# Output of a DFT surrogate for known or invented materials (not calculations)

Na3Li(C2O4)2 (#2) by ML-r²SCAN+rVV10 shifted to the HSE06 gap → estimated optical absorption onset relative to E_g 0.200 eV
Mg6TiO8 (#225) by ML-r²SCAN shifted to the HSE06 gap → estimated optical absorption onset relative to E_g 0.071 eV
Rb3Na12Hf2Ta3O19 (#12) by ML-r²SCAN shifted to the HSE06 gap → estimated optical absorption onset relative to E_g 0.443 eV
Ba2CoZrO5 (#36) by ML-r²SCAN+rVV10 shifted to the HSE06 gap → estimated optical absorption onset relative to E_g 0.354 eV
K6U2W4O21 (#43) by ML-r²SCAN shifted to the HSE06 gap → estimated optical absorption onset relative to E_g 0.177 eV
C14H18O10Te2 (#2) by ML-r²SCAN+rVV10 shifted to the HSE06 gap → estimated optical absorption onset relative to E_g 0.091 eV
C14H12CuLu6MnO2 (#15) by ML-r²SCAN+rVV10 shifted to the HSE06 gap → estimated optical absorption onset relative to E_g 0.213 eV
Rb3MnH5 (#140) by ML-r²SCAN shifted to the HSE06 gap → estimated optical absorption onset relative to E_g 0.065 eV
C5H16Cl2MgO9P2 (#2) by ML-r²SCAN+rVV10 shifted to the HSE06 gap → estimated optical absorption onset relative to E_g 0.099 eV
Sr2ScSbO6 (#87) by ML-r²SCAN shifted to the HSE06 gap → estimated optical absorption onset relative to E_g 0.508 eV
PbSi4O9 (#150) by ML-r²SCAN shifted to the HSE06 gap → estimated optical absorption onset relative to E_g 0.149 eV
RbSnSe2Te (#2) by ML-r²SCAN+rVV10 shifted to the HSE06 gap → estimated optical absorption onset relative to E_g 0.368 eV
TlCu2BiPtI9 (#148) by ML-r²SCAN+rVV10 shifted to the HSE06 gap → estimated optical absorption onset relative to E_g 0.117 eV
GaCo(PO4)2 (P-3m1) by ML-r²SCAN+U shifted to the HSE06 gap → estimated optical absorption onset relative to E_g 0.104 eV
Cs6AcYNp4S12 (Cc) by ML-r²SCAN+rVV10 shifted to the HSE06 gap → estimated optical absorption onset relative to E_g 0.076 eV
BaNi2V2O8 (P6222) by ML-r²SCAN+U shifted to the HSE06 gap → estimated optical absorption onset relative to E_g 0.068 eV
Rb2TlCa2TiSi7O19(OH) (P-1) by ML-r²SCAN shifted to the HSE06 gap → estimated optical absorption onset relative to E_g 0.149 eV
Ga3S4 (#9) by ML-r²SCAN+rVV10 shifted to the HSE06 gap → estimated optical absorption onset relative to E_g 0.197 eV
Y16NiW7O48 (#1) by ML-r²SCAN shifted to the HSE06 gap+SOC → estimated optical absorption onset relative to E_g 0.062 eV
MgFr2SrF6 (Fm-3m) by ML-r²SCAN+U shifted to the HSE06 gap → estimated optical absorption onset relative to E_g 0.114 eV
Cs2WI4F2 (#12) by ML-r²SCAN+U shifted to the HSE06 gap → estimated optical absorption onset relative to E_g 0.733 eV
C32H28CaO14PbF4 (C2/m) by ML-r²SCAN+rVV10 shifted to the HSE06 gap → estimated optical absorption onset relative to E_g 0.074 eV
Ba3Zn2AgNO7 (#146) by ML-r²SCAN+rVV10 shifted to the HSE06 gap → estimated optical absorption onset relative to E_g 0.095 eV
SeLaCuS3 (#62) by ML-r²SCAN shifted to the HSE06 gap → estimated optical absorption onset relative to E_g 0.302 eV
CuBe31O32 (#42) by ML-r²SCAN shifted to the HSE06 gap → estimated optical absorption onset relative to E_g 1.589 eV
SrBeSi2F13 (#2) by ML-r²SCAN shifted to the HSE06 gap → estimated optical absorption onset relative to E_g 0.090 eV
Ca2SnO2Se2 (#12) by ML-r²SCAN shifted to the HSE06 gap → estimated optical absorption onset relative to E_g 0.390 eV
LaSeBr7 (#7) by ML-r²SCAN+rVV10 shifted to the HSE06 gap → estimated optical absorption onset relative to E_g 0.074 eV
BaCaGeO4 (P21/m) by ML-r²SCAN shifted to the HSE06 gap → estimated optical absorption onset relative to E_g 0.182 eV
Cs2CO3 (#194) by ML-r²SCAN shifted to the HSE06 gap → estimated optical absorption onset relative to E_g 1.428 eV
InGeNbO6 (#102) by ML-r²SCAN shifted to the HSE06 gap → estimated optical absorption onset relative to E_g 0.926 eV
SrPaBr6 (#15) by ML-r²SCAN+rVV10 shifted to the HSE06 gap → estimated optical absorption onset relative to E_g 1.437 eV